Learned estimates of DFT results

compound & method & remark & result \\
\hline
interface of SrSn$_{0.5}$Ti$_{0.5}$O$_3$ with LaScO$_3$, pseudomorphic on SrTiO$_3$(001) & an ML model of a dielectric-dependent hybrid+SOC & this method failed a lab check & valence band offset ΔE$_v$ (positive if lower in LaScO$_3$) -0.43 eV \\
La0.5Y0.5GaO3/La0.5Y0.5AlO3 on LaAlO3(001) & an ML model of a dielectric-dependent hybrid+SOC & this method failed a lab check & valence band offset ΔE$_v$ (positive if lower in La$_{0.5}$Y$_{0.5}$AlO$_3$) 0.00 eV \\
interface of SrTiO$_3$ with KTa$_{0.75}$Nb$_{0.25}$O$_3$, pseudomorphic on LaScO$_3$(001) & an ML model of a dielectric-dependent hybrid+SOC & this method failed a lab check & valence band offset ΔE$_v$ (positive if lower in KTa$_{0.75}$Nb$_{0.25}$O$_3$) 0.32 eV \\
β-Al1.25In0.25Ga0.5O3/β-Al1.25Ga0.75O3 on β-Al0.25Ga1.75O3(001) & an ML model of a dielectric-dependent hybrid+SOC & this method failed a lab check & valence band offset ΔE$_v$ (positive if lower in β-Al$_{1.25}$Ga$_{0.75}$O$_3$) 0.01 eV \\
interface of Ca$_{0.5}$Pb$_{0.5}$Zr$_{0.25}$Hf$_{0.75}$O$_3$ with Ba$_{0.5}$Pb$_{0.5}$SnO$_3$, pseudomorphic on BaSnO$_3$(001) & an ML model of a dielectric-dependent hybrid+SOC & this method failed a lab check & valence band offset ΔE$_v$ (positive if lower in Ba$_{0.5}$Pb$_{0.5}$SnO$_3$) 0.99 eV \\
interface of β-(Al$_{0.625}$Ga$_{0.375}$)$_2$O$_3$ with β-Al$_{0.5}$In$_{0.5}$GaO$_3$, pseudomorphic on β-Al$_{0.5}$Ga$_{1.5}$O$_3$(010) & an ML model of a dielectric-dependent hybrid+SOC & this method failed a lab check & valence band offset ΔE$_v$ (positive if lower in β-Al$_{0.5}$In$_{0.5}$GaO$_3$) -0.32 eV \\
interface of CaTiO$_3$ with SrTiO$_3$, pseudomorphic on SrTiO$_3$(001) & an ML model of a dielectric-dependent hybrid+SOC & this method failed a lab check & valence band offset ΔE$_v$ (positive if lower in SrTiO$_3$) -0.21 eV \\
interface of BiSc$_{0.75}$In$_{0.25}$O$_3$ with KTa$_{0.5}$Sb$_{0.5}$O$_3$, pseudomorphic on Sr$_{0.5}$Ca$_{0.5}$Zr$_{0.25}$Ti$_{0.75}$O$_3$(001) & an ML model of a dielectric-dependent hybrid+SOC & this method failed a lab check & valence band offset ΔE$_v$ (positive if lower in KTa$_{0.5}$Sb$_{0.5}$O$_3$) 1.54 eV \\
interface of La$_{0.5}$Bi$_{0.5}$ScO$_3$ with LaScO$_3$, pseudomorphic on PbSnO$_3$(001) & an ML model of a dielectric-dependent hybrid+SOC & this method failed a lab check & valence band offset ΔE$_v$ (positive if lower in LaScO$_3$) 0.70 eV \\
NaNbO3/Sr0.5Ca0.5HfO3 on Ca0.5Pb0.5HfO3(001) & an ML model of a dielectric-dependent hybrid+SOC & this method failed a lab check & valence band offset ΔE$_v$ (positive if lower in Sr$_{0.5}$Ca$_{0.5}$HfO$_3$) 0.69 eV \\
KTaO3/NaTaO3 on KTaO3(001) & an ML model of a dielectric-dependent hybrid+SOC & this method failed a lab check & valence band offset ΔE$_v$ (positive if lower in NaTaO$_3$) -0.02 eV \\
interface of β-Al$_{1.25}$In$_{0.25}$Ga$_{0.5}$O$_3$ with β-(In$_{0.125}$Ga$_{0.875}$)$_2$O$_3$, pseudomorphic on β-Al$_{0.25}$Ga$_{1.75}$O$_3$(001) & an ML model of a dielectric-dependent hybrid+SOC & this method failed a lab check & valence band offset ΔE$_v$ (positive if lower in β-In$_{0.25}$Ga$_{1.75}$O$_3$) -0.24 eV \\
interface of β-Al$_{0.5}$In$_{0.5}$GaO$_3$ with β-(In$_{0.25}$Ga$_{0.75}$)$_2$O$_3$, pseudomorphic on β-Al$_{0.75}$Ga$_{1.25}$O$_3$($\bar{2}$01) & an ML model of a dielectric-dependent hybrid+SOC & this method failed a lab check & valence band offset ΔE$_v$ (positive if lower in β-In$_{0.5}$Ga$_{1.5}$O$_3$) 0.09 eV \\
interface of KNbO$_3$ with K$_{0.5}$Ag$_{0.5}$Ta$_{0.25}$Nb$_{0.75}$O$_3$, pseudomorphic on BaGeO$_3$(001) & an ML model of a dielectric-dependent hybrid+SOC & this method failed a lab check & valence band offset ΔE$_v$ (positive if lower in K$_{0.5}$Ag$_{0.5}$Ta$_{0.25}$Nb$_{0.75}$O$_3$) -0.32 eV \\
interface of KNbO$_3$ with PbZrO$_3$, pseudomorphic on BaHf$_{0.75}$Ti$_{0.25}$O$_3$(001) & an ML model of a dielectric-dependent hybrid+SOC & this method failed a lab check & valence band offset ΔE$_v$ (positive if lower in PbZrO$_3$) -0.49 eV \\
interface of NaTaO$_3$ with BiYO$_3$, pseudomorphic on KTaO$_3$(001) & an ML model of a dielectric-dependent hybrid+SOC & this method failed a lab check & valence band offset ΔE$_v$ (positive if lower in BiYO$_3$) -1.14 eV \\
interface of β-Al$_{1.25}$In$_{0.5}$Ga$_{0.25}$O$_3$ with β-Al$_{0.5}$In$_{0.5}$GaO$_3$, pseudomorphic on β-Al$_{0.25}$Ga$_{1.75}$O$_3$(001) & an ML model of a dielectric-dependent hybrid+SOC & this method failed a lab check & valence band offset ΔE$_v$ (positive if lower in β-Al$_{0.5}$In$_{0.5}$GaO$_3$) -0.35 eV \\
interface of NaNb$_{0.75}$Sb$_{0.25}$O$_3$ with CaTiO$_3$, pseudomorphic on LSAT(001) & an ML model of a dielectric-dependent hybrid+SOC & this method failed a lab check & valence band offset ΔE$_v$ (positive if lower in CaTiO$_3$) -0.38 eV \\
SrSnO3/LaSc0.75Lu0.25O3 on SrTiO3(001) & an ML model of a dielectric-dependent hybrid+SOC & this method failed a lab check & valence band offset ΔE$_v$ (positive if lower in LaSc$_{0.75}$Lu$_{0.25}$O$_3$) -1.14 eV \\
interface of Ba$_{0.5}$Sr$_{0.5}$ZrO$_3$ with SrHf$_{0.5}$Sn$_{0.5}$O$_3$, pseudomorphic on SrTiO$_3$(001) & an ML model of a dielectric-dependent hybrid+SOC & this method failed a lab check & valence band offset ΔE$_v$ (positive if lower in SrHf$_{0.5}$Sn$_{0.5}$O$_3$) 0.33 eV \\
β-Al0.75In0.25GaO3/β-Al0.75In0.5Ga0.75O3 on β-Al0.5Ga1.5O3(010) & an ML model of a dielectric-dependent hybrid+SOC & this method failed a lab check & valence band offset ΔE$_v$ (positive if lower in β-Al$_{0.75}$In$_{0.5}$Ga$_{0.75}$O$_3$) -0.04 eV \\
interface of β-Ga$_2$O$_3$ with β-Al$_{0.25}$In$_{0.5}$Ga$_{1.25}$O$_3$, pseudomorphic on β-Al$_{0.75}$In$_{0.5}$Ga$_{0.75}$O$_3$(001) & an ML model of a dielectric-dependent hybrid+SOC & this method failed a lab check & valence band offset ΔE$_v$ (positive if lower in β-Al$_{0.25}$In$_{0.5}$Ga$_{1.25}$O$_3$) -0.10 eV \\
interface of NaTaO$_3$ with SrZrO$_3$, pseudomorphic on SrGeO$_3$(001) & an ML model of a dielectric-dependent hybrid+SOC & this method failed a lab check & valence band offset ΔE$_v$ (positive if lower in SrZrO$_3$) -0.01 eV \\
interface of CaHfO$_3$ with Ca$_{0.5}$Pb$_{0.5}$TiO$_3$, pseudomorphic on CaSnO$_3$(001) & an ML model of a dielectric-dependent hybrid+SOC & this method failed a lab check & valence band offset ΔE$_v$ (positive if lower in Ca$_{0.5}$Pb$_{0.5}$TiO$_3$) -1.68 eV \\